Estimated by a model fitted to DFT

BN (boron nitride) [F-43m, cubic], pair made of substitutional Hf on the B site and a vanadium interstitial defect by ML-HSE06 => association energy (isolated defects minus complex) for Hf_B^{•} + vanadium_i^{×} ⇌ (Hf_B-vanadium_i)^{•} 1.57 eV
4H-silicon carbide [P63mc, hexagonal], Zn–F defect pair (Zn_C–F_i) by ML-predicted HSE06 => association energy (isolated defects minus complex) for neutral pair from neutral constituents 2.61 eV
ordered Hf0.5Zr0.5O2 [Pc, monoclinic], Sc–W defect pair (Sc_Hf–W_Hf), ordered alloy structure by ML-estimated HSE06 => association energy (isolated defects minus complex) for Sc_Hf^{×} + W_Hf^{••} ⇌ (Sc_Hf-W_Hf)^{••} 0.15 eV
beta-gallium(III) oxide [C2/m, monoclinic], F–Sc defect pair (F_O–Sc_Ga) by ML-estimated HSE06 => association energy (isolated defects minus complex) for F_O^{•} + Sc_Ga^{×} ⇌ (F_O-Sc_Ga)^{•} 0.08 eV
wurtzite gallium(III) nitride [P63mc, hexagonal], I–Sc defect pair (I_N–Sc_Ga) by ML-HSE06 => association energy (isolated defects minus complex) for I_N^{×} + Sc_Ga^{×} ⇌ (I_N-Sc_Ga)^{×} 0.28 eV
InGaZnO4 (IGZO) [P2/m, monoclinic], Ga–Sr defect pair (Ga_Zn–Sr_Zn), ordered alloy structure by ML-estimated HSE06 => association energy (isolated defects minus complex) for Ga_Zn^{•} + Sr_Zn^{×} ⇌ (Ga_Zn-Sr_Zn)^{•} 0.07 eV
bixbyite In2O3 [Ia-3], Ga on In's site next to interstitial C by estimated HSE06 => association energy (isolated defects minus complex) for Fermi energy at mid-gap 1 eV
α-quartz silicon dioxide [P3221, trigonal], C–Li defect pair (C_O–Li_i) by ML-HSE06 => association energy (isolated defects minus complex) for C_O′ + Li_i^{•} ⇌ (C_O-Li_i)^{×} 1.79 eV
monoclinic HfO2 [P21/c], In on Hf's site next to interstitial Hf by ML-estimated HSE06 => association energy (isolated defects minus complex) for In_Hf′ + Hf_i^{•••} ⇌ (In_Hf-Hf_i)^{••} 1.22 eV
rutile stannic oxide [P42/mnm, tetragonal], Si–Y defect pair (Si_Sn–Y_Sn) by ML-predicted HSE06 => association energy (isolated defects minus complex) for neutral pair from neutral constituents 0.86 eV
diamond cubic silicon [Fd-3m, cubic], Lu–vacancy pair (Lu_Si–V_Si) by ML-HSE06 => association energy (isolated defects minus complex) for Lu_Si^{×} + V_Si^{×} ⇌ (Lu_Si-V_Si)^{×} 3.06 eV
zinc-blende GaSb [F-43m], Nb on Ga's site next to a vacancy of Sb by ML-estimated HSE06 => association energy (isolated defects minus complex) for Nb_Ga^{×} + V_Sb′ ⇌ (Nb_Ga-V_Sb)′ 0.63 eV
wurtzite beryllia [P63mc, hexagonal], C–Cl defect pair (C_i–Cl_i) by surrogate HSE06 => association energy (isolated defects minus complex) for C_i′′ + Cl_i′′′ ⇌ (C_i-Cl_i)′′′′′ 0.09 eV
θ-aluminum oxide [C2/m, monoclinic], Nb–Zn defect pair (Nb_Al–Zn_Al) by ML-HSE06 => association energy (isolated defects minus complex) for Nb_Al^{••} + Zn_Al^{×} ⇌ (Nb_Al-Zn_Al)^{••} 0.22 eV